Output of a DFT surrogate for known or invented materials (not calculations)

- BaCaMgF₆(101̄2) surface (space group #163): ML-DFT-r2SCAN H adsorption energy (r2SCAN) 1.4 eV
- Ir4Zn5 (space group P-4c2), (112) surface: an ML model of the study of adsorption in HSE06 (starting from r2SCAN's structures) energy of hydrogen adsorption with the Heyd–Scuseria–Ernzerhof (HSE06) functional -0.9 eV
- Cr₃NiSb₇(100) surface (space group #62): ML-RPBE RPBE-calculated hydrogen adsorption energy ΔE_H* 0.2 eV
- ordered Mg₀.₈Cd₀.₂Se(010) surface (space group #71): an ML model of the study of adsorption in HSE06 (starting from r2SCAN's structures) adsorption energy E_ads of OH calculated with the HSE06 hybrid functional 1.2 eV
- SrZr₂F₁₁(010) surface (space group #72): ML-RPBE RPBE-calculated hydrogen adsorption energy ΔE_H* -1.4 eV
- La₆Zn₃Ni₂Rh₄(0001) surface (space group #148): ML-RPBE DFT-RPBE CO adsorption energy -1.6 eV
- AcRu2Ge2 (space group I4/mmm), (112) surface: ML-DFT-r2SCAN S adsorption energy (r2SCAN) -2.2 eV
- Zn₃CuAl₄(110) surface (space group #123): ML-RPBE RPBE-calculated nitrogen adsorption energy ΔE_N* -0.5 eV
- Ba2MnMoO6 (space group Fm-3m), (111) surface: ML-RPBE RPBE-calculated nitrogen adsorption energy ΔE_N* 1.4 eV
- aluminum phosphide(110) surface (space group #216): an ML model of the study of adsorption in HSE06+D4 (starting from r2SCAN's structures) HSE06+D4 adsorption energy of sulfur -0.3 eV
- BiPtTe(100) surface (space group #198): ML-RPBE RPBE-calculated nitrogen adsorption energy ΔE_N* 2.2 eV
- La₂Zn₂Ga(010) surface (space group #12): ML-BEEF-vdW, on RPBE's structures OOH adsorption energy (BEEF-vdW) 1.4 eV
- Al₅Re₄(301) surface (space group #139): ML-RPBE DFT-RPBE CO adsorption energy -2.1 eV
- Sr10Ti4Cd9Mo3N24 (space group R-3m), (10-14) surface: ML-RPBE RPBE-calculated nitrogen adsorption energy ΔE_N* 0.9 eV
- Fe13Co3 (space group Amm2), (100) surface: an ML model of the study of adsorption in HSE06+D4 (starting from r2SCAN's structures) HSE06+D4 adsorption energy of oxygen -1.0 eV
- ErNi₄Ge(110) surface (space group #65): an ML model of the study of adsorption in HSE06 (starting from r2SCAN's structures) adsorption energy E_ads of CO calculated with the HSE06 hybrid functional -2.3 eV
- Pd₈PTe₇(110) surface (space group #8): an ML model of the study of adsorption in HSE06 (starting from r2SCAN's structures) energy of fluorine adsorption with the Heyd–Scuseria–Ernzerhof (HSE06) functional 0.3 eV
- Ti₅P₂Te₄(0001) surface (space group #166): ML-DFT-r2SCAN energy of adsorption of CO (r²SCAN meta-GGA) -0.2 eV
- LiLa2Ge3 (space group Fmmm), (013) surface: ML-RPBE RPBE-calculated hydrogen adsorption energy ΔE_H* -0.3 eV
- Ba2O3 (space group R-3c), (01-12) surface: an ML model of the study of adsorption in HSE06+D4 (starting from r2SCAN+rVV10's structures) HSE06+D4 adsorption energy of hydrogen -0.5 eV
- Cu₄Ag(100) surface (space group #87): ML-RPBE DFT-RPBE OOH adsorption energy 3.5 eV
- Ti₃SiC(130) surface (space group #63): ML-DFT-r2SCAN H adsorption energy (r2SCAN) -1.4 eV
- Ga₂₆Ag₈N₉(117) surface (space group #38): ML-RPBE RPBE-calculated carbon adsorption energy ΔE_C* 3.4 eV
- Zn₇Ga₃Fe₁₄Cu₈Si₆(101̄0) surface (space group #164): an ML model of the study of adsorption in HSE06+D4 (starting from r2SCAN's structures) HSE06+D4 adsorption energy of hydrogen -0.6 eV